Predictions of a model fitted to DFT for possibly hypothetical materials.

* Ge₃TeSe₂ (space group P3m1), As substitutional on Se: ML-r2SCAN+rVV10 with HSE06 band edges (remark: further charges may be stable) (0/-) level's depth below the conduction band minimum 0.73 eV
* RuFS (space group P21/c), F vacancy: ML-DD-RSH-CAM (remark: further charges may be stable) (0/-) level's depth below the conduction band minimum 0.61 eV
* ScTaO₄ (space group P2/c), Cr substitutional on Sc: ML-DD-RSH-CAM (remark: further charges may be stable) (0/-) level's depth below the conduction band minimum 1.49 eV
* Na₃NSeO₃ (space group R3c), Na vacancy: ML-HSE06 (remark: further charges may be stable) (0/-) level's depth below the conduction band minimum 2.99 eV
* β-Ca₃Al₂N₄, Li substitutional on Ca: ML-HSE06 (remark: further charges may be stable) (0/-) level's depth below the conduction band minimum 3.40 eV
* InO2 (space group C2/c), N on O's site: ML-r2SCAN with HSE06 band edges (remark: further charges may be stable) (0/-) level's depth below the conduction band minimum 0.44 eV
* Ca₅Te₄S (space group R3m), Zr substitutional on Ca: ML-HSE06 (remark: further charges may be stable) (0/-) level's depth below the conduction band minimum 0.18 eV
* HgCd₂Te₂Se (space group Cmc2₁), As substitutional on Se: ML-HSE06 (remark: further charges may be stable) (0/-) level's depth below the conduction band minimum 0.83 eV
* Suzuki-type Na₆MnCl₈, Mn antisite on the Na site: ML-HSE06 (remark: further charges may be stable) (0/-) level's depth below the conduction band minimum 0.38 eV
* Sr4AgAuO6 (space group Cmcm), Ag on Sr's site: ML-DD-RSH-CAM (remark: further charges may be stable) (0/-) level's depth below the conduction band minimum 2.84 eV
* LaF₃ (space group P6₃/m), native F interstitial: ML-HSE06 (remark: further charges may be stable) (0/-) level's depth below the conduction band minimum 6.59 eV
* Be₂SnGeAs₄ (space group I4̄), O substitutional on As: ML-DD-RSH-CAM (remark: further charges may be stable) (0/-) level's depth below the conduction band minimum 0.81 eV
* BP (space group F-43m), N on P's site: ML-r2SCAN+rVV10 with HSE06 band edges (remark: further charges may be stable) (0/-) level's depth below the conduction band minimum 0.01 eV
* Y2Mo3O12 (space group Pba2), interstitial H: ML-DD-RSH-CAM (remark: further charges may be stable) (0/-) level's depth below the conduction band minimum 0.75 eV
* Zn₂SeS (space group R3m), O substitutional on S: ML-HSE06 (remark: further charges may be stable) (0/-) level's depth below the conduction band minimum 0.06 eV
* BiNd₇O₁₂ (space group C2/c), Ti substitutional on Bi: ML-r2SCAN with HSE06 band edges (remark: further charges may be stable; 4f levels left out) (0/-) level's depth below the conduction band minimum 0.45 eV
* Y₂Zn₂O₅ (space group C2/c), Li substitutional on Zn: ML-r2SCAN with HSE06 band edges (remark: further charges may be stable) (0/-) level's depth below the conduction band minimum 3.48 eV
* CaAg₄HgGe₂Se₄O₄ (space group P1), Ag vacancy: ML-HSE06 (remark: further charges may be stable) (0/-) level's depth below the conduction band minimum 1.21 eV
* Lu(SeO₃)F (space group P2₁/m), N substitutional on O: ML-r2SCAN with HSE06 band edges (remark: further charges may be stable) (0/-) level's depth below the conduction band minimum 3.01 eV
* Cs₃Bi₂Cu₃S₆ (space group Cmc2₁), Sr substitutional on Cs: ML-HSE06 (remark: further charges may be stable) (0/-) level's depth below the conduction band minimum 0.03 eV
* CdZn₄Te₄Se (space group Imm2), Li substitutional on Cd: ML-HSE06 (remark: further charges may be stable) (0/-) level's depth below the conduction band minimum 2.01 eV
* CuAlS₂ (space group I4̄2d), S vacancy: ML-HSE06 (remark: further charges may be stable) (0/-) level's depth below the conduction band minimum 0.85 eV
* ZnSnP2 (space group I-42d), Li on Zn's site: ML-r2SCAN with HSE06 band edges (remark: further charges may be stable) (0/-) level's depth below the conduction band minimum 1.64 eV
* chalcopyrite AgInTe₂, Pt substitutional on In: ML-r2SCAN+rVV10 with HSE06 band edges (remark: further charges may be stable) (0/-) level's depth below the conduction band minimum 0.51 eV